Machine-learning estimates, not calculations

ML-estimated HSE06 run on 4H-SiC, chlorine substituting for carbon paired with a sulfur atom occupying a carbon site finished: binding energy (positive if they attract) (Cl_C(+1) + S_C(+2) → Cl_C–S_C(+3)) = -0.5 eV
ML-HSE06 run on polar orthorhombic HfO2, nearest-neighbor pair of a Sc atom occupying a Hf site and Ba substituting for Hf finished: stabilization energy of the pair in Ba_Hf(+1) + Sc_Hf(-1) → Ba_Hf–Sc_Hf(0) = 0.78 eV